Properties predicted by machine learning (not simulated directly).

crystal & symmetry & functional & predicted lowest direct bandgap including spin-orbit interaction [eV] \\
\hline
HfH$_{2}$O & No. 160 & ML-DFT (r2SCAN) & 1.59 \\